Calculated results with some random noise added

1. polar orthorhombic HfO2, complex of Al at a Hf site and Ta in place of one Hf atom: approximate HSE06 binding energy of the neutral pair 4.07 eV
2. α-quartz SiO2 (P3221), As atom occupying a Si site paired with C at a Si site: approximate HSE06 (remark: the host may rearrange around As_Si–C_Si(-1)) ε(+1/-1) above the valence band maximum 4.07 eV
3. cubic Sc2O3, nearest-neighbour pair of Al at a site normally held by Sc and the Al_Sc substitutional defect: approximate HSE06 charge-neutral pair binding energy -0.4 eV
4. wurtzite AlN (P63mc), Ge substituting for Al directly beside a vacancy left by a missing Al atom: approximate HSE06 (remark: v_Al can rearrange into a lower defect) binding energy of the pair in charge state +2 -0.22 eV
5. zircon, ZrSiO4, interstitial H, q = +1: approximate r2SCAN rate-limiting migration barrier (along [0 0 1]) 0.47 eV
6. wurtzite BeO (P63mc), F on O's site next to a vacancy of Be: approximate HSE06 distance of the +1/0 level below the conduction band 8.93 eV
7. HfZrO4 (Pc), complex of Si at a site normally held by Hf and W at a site normally held by Hf at nearest-neighbour separation, an ordered alloy: approximate HSE06 ε(+3/+2) − E_V 0.47 eV
8. wurtzite GaN (P63mc), one Sn atom in place of a host Ga atom immediately neighbouring one C atom in place of a host Ga atom: approximate HSE06 equilibrium binding energy at the valence band's top -0.72 eV
9. InGaZnO4 (P2/m), 1NN complex of a single Zn vacancy with the Zn monovacancy, an ordered alloy: approximate HSE06 (remark: v_Zn–v_Zn(-4) may not be converged; v_Zn–v_Zn can rearrange into a lower defect) transition level for -3/-4 relative to the VBM 2.16 eV
10. cubic BN, diffusing Li interstitials with charge +1: approximate r2SCAN migration energy (in all three dimensions) 2.02 eV
11. 4H-SiC, complex of Ti replacing a Si atom and a H atom at an interstitial site: approximate HSE06 defect-pair binding energy for Ti_Si(0) + H_i(+1) → Ti_Si–H_i(+1) 0.98 eV
12. ZnTe (F-43m), In(i) in the +3 charge state, zinc-blende: approximate r2SCAN (remark: In r2SCAN a form with the displaced host atom further from the guest, or the host further rearranged, lies up to 0.9 eV below the lowest compact form) migration barrier (in all three dimensions) 1.4 eV
13. bulk 2H-WS2, complex of Ta on the W sublattice and the Cl-on-S substitution at nearest-neighbour separation: approximate HSE06 neutral binding energy 2.19 eV
14. α-Al2O3, substitutional C on the O site directly beside a single F atom replacing O: approximate HSE06 (remark: C_O–F_O(+7) has rearranged away from the named sites; C_O–F_O(+7) may not be converged; C_O–F_O(+5) may not be converged; the host may rearrange around C_O–F_O(+5)) ε(+7/+5) − E_V 0.75 eV
15. MgO (magnesium oxide), interstitial vanadium diffusion, doubly positive, unpaired electrons: 3: approximate HSE06 (remark: In r2SCAN a form with the displaced host atom further from the guest, or the host further rearranged, lies up to 0.2 eV below the lowest compact form) migration barrier (in all three dimensions) 1.95 eV
16. bixbyite In2O3, complex of Zr replacing an In atom and an In vacancy: approximate HSE06 (remark: Zr_In–v_In(+2) can rearrange into a lower defect; the host may rearrange around Zr_In–v_In(+2); v_In(+2) can rearrange into a lower defect; the host may rearrange around v_In(+2)) binding energy evaluated at the host's own trapped hole's level -0.15 eV
17. wurtzite ZnO, Sn on the Zn sublattice with the Cu_Zn substitutional defect as its nearest neighbour: approximate HSE06 +2/+1 level relative to the VBM 1.38 eV
18. zinc-blende SiGe, Sb_Si substitutional defect as a nearest neighbour of P on the Si sublattice, an ordered alloy: approximate HSE06 (remark: P_Si(+1) can rearrange into a lower defect) binding energy (positive if they attract) (between neutral defects) -0.3 eV
19. TiO2 (P42/mnm), interstitial Na diffusion, rutile, charge +1: approximate r2SCAN migration barrier (along [0 0 1]) 0 eV
20. beta-Si3N4, Ge_Si-O_N pair: approximate HSE06 (remark: the host may rearrange around Ge_Si–O_N(-3); some electrons of Ge_Si–O_N(-3) may be the host's own) transition level for -1/-3 relative to the VBM 4.88 eV
21. cuprite Cu2O, nitrogen replacing an oxygen atom beside chlorine replacing an oxygen atom: approximate HSE06 (remark: Cl_O–N_O can rearrange into a lower defect) binding energy of the 0 complex 0.76 eV
22. diamond cubic Si, complex of bismuth replacing a silicon atom and platinum substituting for silicon: approximate HSE06 (remark: Bi_Si–Pt_Si(-1) has rearranged away from the named sites) transition level for 0/-1 relative to the VBM 0.46 eV
23. zinc-blende GaP, Si substituting for Ga and O on the P sublattice on neighbouring sites: approximate HSE06 (remark: O_P–Si_Ga(-2) has rearranged away from the named sites) binding energy with the Fermi level at the conduction band's bottom 1.49 eV
24. LaAlO3, Ta on interstitial sites in charge state +2, rhombohedral, unpaired electrons: 1: approximate HSE06 migration barrier (in all three dimensions) 1.29 eV
25. 2H-MoS2 (P63/mmc), F occupying one S site with C on the S sublattice as its nearest neighbour: approximate HSE06 binding energy of the pair in charge state -2 0.7 eV
26. zinc-blende GaAs, Ga at a site normally held by As directly beside B at a site normally held by Ga: approximate HSE06 (remark: B_Ga–Ga_As(-2) can rearrange into a lower defect; B_Ga–Ga_As can rearrange into a lower defect) -1/-2 level, VBM-referenced 0.66 eV
27. rutile SnO2, vacancy of O next to interstitial H: approximate HSE06 pair binding energy at total charge +3 -0.59 eV
28. rutile GeO2, nitrogen at an oxygen site beside nitrogen at an oxygen site: approximate HSE06 (0/-1) level measured from the valence band maximum 2.34 eV
29. Ga2O3 (C2/m), vacancy-mediated Si_Ga (V_Ga partner) in charge state -2, β-phase: approximate r2SCAN (remark: r2SCAN's barrier changed by +0.40 eV from the smaller supercell to the larger, so it may not be converged in the cell's size) migration energy (within the (1 0 0) plane) 3.64 eV
30. hafnon, HfSiO4, La-on-Hf substitution directly beside B substituting for Si: approximate HSE06 (remark: the host may rearrange around B_Si–La_Hf(+1)) (+1/0) level measured from the valence band maximum 0.15 eV
31. hexagonal La2O3, vacancy of La next to interstitial H: approximate HSE06 (remark: the host may rearrange around v_La–H_i(0)) transition level below conduction band (0/-2) 3.55 eV